SrMgGeO4 (space group Imma), at 300 K
functional: ML-r2SCAN meta-GGA
thermal diffusivity α (lattice only): 1.80 mm²/s

Tl2CeF6 (space group P-62m, no. 189), 300 K
functional: ML-r2SCAN+U
thermal diffusivity α (lattice only): 0.42 mm²/s

Li2CaMnCl8 (space group P-1), at 300 K
functional: ML-r2SCAN+rVV10
thermal diffusivity α (lattice only): 0.78 mm²/s

Li2Sn2Te3 (space group R-3m, no. 166), 300 K
functional: ML-r2SCAN+rVV10
thermal diffusivity α (lattice only): 0.79 mm²/s

PdNiTeO6 (space group C2/c, no. 15), 300 K
functional: ML-r2SCAN meta-GGA
thermal diffusivity α (lattice only): 6.1 mm²/s

BaYNaO3 (space group P21/m, no. 11), 300 K
functional: ML-r2SCAN meta-GGA
thermal diffusivity α (lattice only): 1.72 mm²/s

MgFeRu4O8 (space group Cm, no. 8), 300 K
functional: ML-r2SCAN+U
thermal diffusivity α (lattice only): 6.5 mm²/s

Li2ThF6 (space group Immm, no. 71), 300 K
functional: ML-r2SCAN meta-GGA
thermal diffusivity α (lattice only): 1.28 mm²/s

MnOs2O6 (space group Pbcn, no. 60), 300 K
functional: ML-r2SCAN+U
thermal diffusivity α (lattice only): 3.15 mm²/s

Mg2GaS4 (space group Pnma, no. 62), 300 K
functional: ML-r2SCAN meta-GGA
thermal diffusivity α (lattice only): 2.03 mm²/s

Sr2MgSbAs (space group R-3, no. 148), 300 K
functional: ML-r2SCAN+rVV10
thermal diffusivity α (lattice only): 1.71 mm²/s

K3Rb3TeO6 (space group I-42d), at 300 K
functional: ML-r2SCAN meta-GGA
thermal diffusivity α (lattice only): 0.52 mm²/s

Mg3Cd3Sb4As8 (space group I41/acd, no. 142), 300 K
functional: ML-r2SCAN meta-GGA
thermal diffusivity α (lattice only): 0.97 mm²/s

Ba2Y2O5 (space group C2/m, no. 12), 300 K
functional: ML-r2SCAN meta-GGA
thermal diffusivity α (lattice only): 2.26 mm²/s

CdMn2SnO6 (space group R3, no. 146), 300 K
functional: ML-r2SCAN+U
thermal diffusivity α (lattice only): 2.27 mm²/s

Y7GeW8O32 (space group P1, no. 1), 300 K
functional: ML-r2SCAN+U
thermal diffusivity α (lattice only): 1.38 mm²/s

RbSnP2S7 (space group C2, no. 5), 300 K
functional: ML-r2SCAN+rVV10
thermal diffusivity α (lattice only): 0.354 mm²/s

TiGa4PbO10 (space group Pnma), at 300 K
functional: ML-r2SCAN meta-GGA
thermal diffusivity α (lattice only): 1.38 mm²/s

Li4TaP3 (space group Ibca), at 300 K
functional: ML-r2SCAN meta-GGA
thermal diffusivity α (lattice only): 1.82 mm²/s

ReTeRuO6 (space group P-1, no. 2), 300 K
functional: ML-r2SCAN meta-GGA
thermal diffusivity α (lattice only): 3.15 mm²/s

Tm2PdGe4O12 (space group P-1, no. 2), 300 K
functional: ML-r2SCAN meta-GGA
thermal diffusivity α (lattice only): 1.85 mm²/s

Rb2NaLiSi4O10 (space group P21, no. 4), 300 K
functional: ML-r2SCAN meta-GGA
thermal diffusivity α (lattice only): 0.71 mm²/s

Zn2(OH)3I (space group C2/m, no. 12), 300 K
functional: ML-r2SCAN+U
thermal diffusivity α (lattice only): 1.09 mm²/s

Li3Ru4Br3O16 (space group P42/mmc, no. 131), 300 K
functional: ML-r2SCAN meta-GGA
thermal diffusivity α (lattice only): 1.14 mm²/s

SrMg2Bi2 (space group I4/mmm, no. 139), 300 K
functional: ML-r2SCAN+rVV10
thermal diffusivity α (lattice only): 1.19 mm²/s

BaHoCo4O7 (space group Cmc21, no. 36), 300 K
functional: ML-r2SCAN+U
thermal diffusivity α (lattice only): 0.79 mm²/s

Ac3RuO7 (space group Amm2, no. 38), 300 K
functional: ML-r2SCAN meta-GGA
thermal diffusivity α (lattice only): 0.83 mm²/s

CaMnSiS4 (space group P4mm, no. 99), 300 K
functional: ML-r2SCAN meta-GGA
thermal diffusivity α (lattice only): 0.85 mm²/s

NaNbS2 (space group P63/mmc), at 300 K
functional: ML-r2SCAN meta-GGA
thermal diffusivity α (lattice only): 6.8 mm²/s

Lu5Ac3O12 (space group Pmma, no. 51), 300 K
functional: ML-r2SCAN meta-GGA
thermal diffusivity α (lattice only): 1.93 mm²/s

Al3InTe2O8 (space group P3), at 300 K
functional: ML-r2SCAN meta-GGA
thermal diffusivity α (lattice only): 3.61 mm²/s

TlAgZn14S16 (space group Cm, no. 8), 300 K
functional: ML-r2SCAN+rVV10
thermal diffusivity α (lattice only): 2.68 mm²/s